Machine-learning estimates, not calculations

Formula; Symmetry; System; Method; Remark; Result
HfO4Si; I41/amd, no. 141; defect pair of a Fe-on-Hf substitution and an Al-on-Hf substitution (Fe_Hf–Al_Hf); estimated HSE06; shallow levels aren't counted; (0/+) charge transition level above the VBM 0.62 eV
2H-MoS2; P63/mmc; B on Mo's site next to Ti on Mo's site; ML-HSE06; shallow levels aren't counted; (2-/-) charge transition level above the VBM 0.61 eV
θ-Al2O3; C2/m; Ca on Al's site next to La on Al's site; surrogate HSE06; shallow levels aren't counted; (-/0) charge transition level above the VBM 1.23 eV
zircon (O4SiZr); -; defect pair of a Zr vacancy defect and a Zr vacancy defect (Vac_Zr–Vac_Zr); estimated HSE06; shallow levels aren't counted; (2-/0) charge transition level above the VBM 1.68 eV
3C-CSi; F-43m, no. 216; defect pair of a C vacancy defect and a Pt-on-Si substitution (Vac_C–Pt_Si); ML-estimated HSE06; shallow levels aren't counted; (0/+) charge transition level above the VBM 1.01 eV
Ge; -; defect pair of an interstitial Cr atom and substitutional As (Cr_i–As_Ge); estimated HSE06; shallow levels aren't counted; (+/2+) charge transition level above the VBM 0.3 eV
cubic Y2O3; Ia-3; vacancy of O next to interstitial Cu; surrogate HSE06; shallow levels aren't counted; (+/2+) charge transition level above the VBM 3.23 eV
AlN; -; defect pair of a Zr-on-Al substitution and a Sn-on-Al substitution (Zr_Al–Sn_Al); ML-HSE06; shallow levels aren't counted; (2-/-) charge transition level above the VBM 5.36 eV
OZn; -; defect pair of an interstitial Co atom and an Y-on-Zn substitution (Co_i–Y_Zn); ML-estimated HSE06; shallow levels aren't counted; (2+/3+) charge transition level above the VBM 0.72 eV
HfO2; Pca21; La on Hf's site next to Se on O's site; surrogate HSE06; shallow levels aren't counted; (2-/-) charge transition level above the VBM 5.82 eV
A-La2O3; -; defect pair of an As-on-O substitution and an Al-on-La substitution (As_O–Al_La); estimated HSE06; shallow levels aren't counted; (0/+) charge transition level above the VBM 2.6 eV
HfZrO4; Pc; As on O's site next to Ca on Zr's site, an ordered alloy; ML-predicted HSE06; shallow levels aren't counted; (+/3+) charge transition level above the VBM 2.18 eV
diamond cubic Si; Fd-3m; interstitial Cl next to interstitial F; ML-predicted HSE06; shallow levels aren't counted; (0/2+) charge transition level above the VBM 0.22 eV
wurtzite BeO; -; defect pair of a Li-on-Be substitution and a Ga-on-O substitution (Li_Be–Ga_O); estimated HSE06; shallow levels aren't counted; (2-/-) charge transition level above the VBM 5.39 eV
N2OSi2; Cmc21, no. 36; defect pair of an Y-on-Si substitution and an As-on-O substitution (Y_Si–As_O); ML-estimated HSE06; shallow levels aren't counted; (+/2+) charge transition level above the VBM 1.19 eV
beta-Ga2O3; -; defect pair of a N-on-O substitution and a Mo-on-Ga substitution (N_O–Mo_Ga); ML-predicted HSE06; shallow levels aren't counted; (+/2+) charge transition level above the VBM 2.23 eV